| formula | functional | remark | electron Schottky barrier [eV] |
|---|---|---|---|
| monolayer InSe on Mo(110) | ML-r2SCAN+rVV10 with HSE06 band edges | this method failed a lab check | 1.00 |
| monolayer HfSe2 on NbS2 | ML-r2SCAN+rVV10 with HSE06 band edges | this method failed a lab check | 1.19 |
| monolayer ZrS2 on In(001) | ML-r2SCAN+rVV10 with HSE06 band edges | this method failed a lab check | 0.31 |
| In(001)–HfS<sub>2</sub> monolayer interface | ML-r2SCAN+rVV10 with HSE06 band edges | this method failed a lab check | 0.27 |
| TiN(110)–ZrSe<sub>3</sub> monolayer interface | ML-r2SCAN+rVV10 with HSE06 band edges | this method failed a lab check | 0.30 |
| Fe(110)–α-In<sub>2</sub>Se<sub>3</sub> monolayer (tetrahedral In down) interface | ML-r2SCAN+rVV10 with HSE06 band edges | this method failed a lab check | 0.36 |
| Nb<sub>2</sub>CS<sub>2</sub>–GaSe monolayer interface | ML-r2SCAN+rVV10 with HSE06 band edges | this method failed a lab check | 2.23 |
| MoSi<sub>2</sub>(110)–GaSe monolayer interface | ML-r2SCAN+rVV10 with HSE06 band edges | this method failed a lab check | 0.62 |